Within ML-r²SCAN+rVV10, Li2V3Cd3AgO12 (space group No. 19) (remark: without LO-TO splitting) is found to have an ω_max(Γ) of 912 1/cm.
Within ML-r²SCAN+rVV10 with HSE06 band edges, a Ti(10-11) contact to MgGeP2(110) (remark: this method failed a lab check) is found to have an electron barrier height of 0.8 eV.
bilayer NbPS4 was studied in ML-r²SCAN+rVV10 (remark: this method failed a lab check), where its reversible work of separation per unit interface area equals 0.26 J/m2.
Pt incorporated on the Si sublattice (Pt_Si) in Si2CO6 (space group No. 87) (in the growth that favours it most) was studied in ML-r²SCAN with HSE06 band edges (remark: further charges may be stable), where its E_form (E_F at midgap) equals 3.3 eV.
Within ML-DFT (r2SCAN), the RaCa3Mg7Zn21O32 (113) surface (space group No. 115) (from the bulk band edges) is found to have an ionization energy of 5.2 eV.
Within ML-DFT (r2SCAN), MgP4 (space group No. 14) is found to have a high-frequency dielectric constant ε_∞ of 9.
BaTh4Sc2Se6O6 (space group No. 12) was studied in ML-DFT (r2SCAN), where its estimated band gap equals 1.9 eV.
P diffusion via vacancies in TlSrPSe4 (space group No. 11) (ion charge: 1, path: the easiest) was studied in ML-HSE06 on a learned potential's paths, where its migration barrier equals 0.9 eV.
Within ML-r²SCAN with HSE06 band edges, Cl incorporated on the O sublattice (Cl_O) in AlHfVO6 (space group No. 14) (in the growth that favours it most) (remark: further charges may be stable) is found to have an E_form (E_F at midgap) of 1.5 eV.
Within ML-r²SCAN+rVV10 with HSE06 band edges, monolayer InSe on TiN(100) (remark: this method failed a lab check) is found to have an electron barrier height of -0.1 eV.
Within ML-hybrid DFT (HSE06), CuTaF8 (space group Immm) is found to have a high-frequency dielectric constant ε_∞ of 2.5.
Within ML-DFT (r2SCAN), the CaIrAs (110) surface (space group No. 62) is found to have a workfunction of 3.3 eV.